ML-r2SCAN predicts that Zn2Au6Pt (space group C2/m, monoclinic) has a plasma frequency of 6.6 eV. ML-r2SCAN gives MgCu2 on CdSe(10-10) an interface energy of 0.0 J/m². ML-r²SCAN+rVV10 gives K2La2NpS6 (space group C2/m) a hole mass of 14 m_e. ML-HSE06 gives amorphous Si50Al50 oxide (remark: a learned potential made the glass) a predicted gap with tail states of 5.7 eV. ML-r²SCAN+rVV10 predicts that amorphous Y95Co5 oxide (remark: a learned potential made the glass) has a density of 5.1 g/cm³. ML-r²SCAN+rVV10 with HSE06 band edges predicts that Ru(0001) on GaN(11−20) (wurtzite structure) has an electron barrier of 1.3 eV. ML-HSE06 with spin–orbit coupling gives the In0.1875Al0.0625Ga0.75N/AlN interface on a (0001) AlN substrate (remark: this method failed a lab check) an electron barrier from the first layer into the second of 1.7 eV. ML-r2SCAN predicts that LiInH3Ru4Cl9 (space group I4mm) has a shear modulus of 15 GPa.